Task: estimate the ML-r2SCAN+rVV10 result for the MgPdSb(110) surface in F-43m.
Answer: WF 4.45 eV

Task: estimate the ML-r2SCAN+rVV10 result for VPoGe2S7 in C222 (remark: without LO-TO splitting).
Answer: maximum zone-center phonon frequency (no LO-TO splitting) 447 cm⁻¹

Task: estimate the ML-r2SCAN+rVV10 result for the CsTa2WS6(0001) surface in P6_3/mcm.
Answer: surface energy γ 0.31 J/m²

Task: estimate the ML-HSE06 result for Sr21B6N20 in Pm.
Answer: predicted VBM–CBM gap 1.22 eV

Q: What does ML-r²SCAN give for Na9NS3 in Pm-3m (remark: without LO-TO splitting)?
A: The maximum zone-center phonon frequency (no LO-TO splitting) is 360 cm⁻¹.

Q: What does ML-HSE06 on a learned potential's paths give for Na migration by the interstitial mechanism in Na2In2Bi2Sb5As in P21/m (charge: 3, path: the easiest)?
A: The activation barrier for hopping is 0.34 eV.

Task: estimate the ML-r2SCANh result for Ba15Sr8CaAs16 in P2_1/m.
Answer: predicted VBM–CBM gap 1.44 eV

Q: What does ML-r²SCAN give for Tb3CuSnSe7 in P6_3?
A: The m_e* is 0.49 m₀.

Q: What does ML-r²SCAN give for Mg2ThSi8O20 in I422?
A: The clamped-ion dielectric permittivity ε(∞) is 2.45.

Q: What does ML-HSE06 give for Si on P's site in RhSbP in P21/c (remark: further charges may be stable)?
A: The charge-state transition level (0/-1) referenced to the VBM is 0.00 eV.

Task: estimate the ML-r2SCAN with HSE06 band edges result for Zr3Ga2 deposited on H-terminated diamond (110) (remark: this method failed a lab check).
Answer: n-type Schottky barrier 4.84 eV

Q: What does an ML model of a learned potential give for amorphous Sb43S57?
A: The density is 4.10 g/cm^3.